Rough figures, taken from calculations and perturbed at random.

The approximate HSE06 trap depth E_c − E_t (0/-1) for the Be_{Ga}–Mg_{Ga} center in monoclinic gallium sesquioxide is about 3.12 eV.
Approximate HSE06 predicts the trap depth E_c − E_t (+1/-1) for a Ge_{Al} center in AlN (aluminium nitride) to be about 1.00 eV.
What does approximate HSE06 give for the trap depth E_c − E_t (+3/+2) of the C_{O}–In_{Hf} center in baddeleyite-type hafnium(IV) oxide (remark: the host may rearrange around C_O–In_Hf(+2))? about 2.73 eV.
Turning to the Al_{Si}–C_{N} center in beta-trisilicon tetranitride (P63/m, No. 176), the approximate HSE06 trap depth E_c − E_t (-1/-2) amounts to about 3.0 eV.
For the Cu_{Zn}–F_{O} center in ZnO (zinc monoxide), the approximate HSE06 trap depth E_c − E_t (+1/0) is 0.33 eV.
The approximate HSE06 number for the trap depth E_c − E_t (0/-1) of the Ge_{C}–C_{i} center in cubic diamond (carbon) is 2.31 eV.
Within approximate HSE06, the trap depth E_c − E_t (+1/0) for a B_{Si} center in 3C-carborundum (F-43m, No. 216) (remark: at or just beyond a band edge in HSE06) comes to 2.25 eV.
For the Hf_{In}–F_{i} center in monoclinic InGaZnO4 (indium gallium zinc oxide) (P2/m, No. 10, ordered alloy phase) (remark: Hf_In–F_i(+2) can rearrange into a lower defect; the host may rearrange around Hf_In–F_i(+1); Hf_In–F_i can rearrange into a lower defect), the trap depth E_c − E_t (+2/+1) at the approximate HSE06 level of theory is about 3.0 eV.
Approximate HSE06 puts the trap depth E_c − E_t (+2/+1) for the C_{N}–Mg_{Si} center in β-trisilicon tetranitride (remark: C_N–Mg_Si can rearrange into a lower defect) at 5.4 eV.
In this work, the trap depth E_c − E_t (+2/+1) for the C_{O}–Mg_{Hf} center in monoclinic hafnium(IV) oxide at the approximate HSE06 level is 2.56 eV.
Our approximate HSE06 estimate of the trap depth E_c − E_t (+1/0) for the B_{Si}–Va_{Si} center in zinc blende SiGe (ordered alloy phase) (remark: B_Si–v_Si(+1) can rearrange into a lower defect; B_Si–v_Si can rearrange into a lower defect) is 0.63 eV.
In the approximate HSE06 description of the Bi_{Ge}–Va_{Ge} center in Ge (germanium), the trap depth E_c − E_t (-2/-3) is about 0.19 eV.
The approximate HSE06 value of the trap depth E_c − E_t (+2/+1) for the La_{Al}–Ti_{Al} center in α-aluminum(III) oxide (R-3c, No. 167) is about 7.9 eV.
In the case of the Se_{As}–Se_{As} center in GaAs (gallium monoarsenide) (remark: the host may rearrange around Se_As–Se_As(0); at or just beyond a band edge in HSE06), the trap depth E_c − E_t (+2/0) from approximate HSE06 is about 0.19 eV.
